# Properties predicted by machine learning

## cubic HfO₂(110)/tetragonal SnO₂(100)
ML-r2SCAN+rVV10 with HSE06 band edges results
valence offset (film less substrate): 0.60 eV

## zircon-type YVO₄(110)/high-temperature hexagonal BaAl₂O₄(0001)
ML-r2SCAN+rVV10 with HSE06 band edges results
valence offset (film less substrate): -0.88 eV

## cubic CuI(100)/orthorhombic BaZnOS(010)
ML-r2SCAN+rVV10 with HSE06 band edges results
valence offset (film less substrate): 1.63 eV

## P4/nmm LaCuOSe(102) on C2/c BiVO4(010)
ML-r2SCAN+rVV10 with HSE06 band edges results
valence offset (film less substrate): 2.48 eV

## cubic AlAs(100)/orthorhombic PdP₂O₆(010)
ML-r2SCAN+rVV10 with HSE06 band edges results
valence offset (film less substrate): 1.27 eV

## t-ZrO₂(001)/cubic HfPdSn(110), fit 2
ML-r2SCAN+rVV10 with HSE06 band edges results
valence offset (film less substrate): -4.38 eV

## hexagonal MoTe₂(0001)/tetragonal CuGaS₂(103), fit 2
ML-r2SCAN+rVV10 with HSE06 band edges results
valence offset (film less substrate): 0.49 eV

## hexagonal MnTe(101̄2)/tetragonal Bi₂O₂Se(103)
ML-r2SCAN+rVV10 with HSE06 band edges results
valence offset (film less substrate): 1.46 eV

## cubic ZnSe(110)/chalcopyrite-type ZnSnSb₂(100)
ML-r2SCAN+rVV10 with HSE06 band edges results
valence offset (film less substrate): -1.40 eV

## cubic CsCl(110)/t-HfO₂(100)
ML-r2SCAN+rVV10 with HSE06 band edges results
valence offset (film less substrate): -0.57 eV

## Fm-3m SrSe(100) on I-4 Cu2ZnGeTe4(001)
ML-r2SCAN+rVV10 with HSE06 band edges results
valence offset (film less substrate): -1.12 eV

## cubic K₂O(110)/tetragonal CuGaS₂(110), fit 2
ML-r2SCAN+rVV10 with HSE06 band edges results
valence offset (film less substrate): -0.28 eV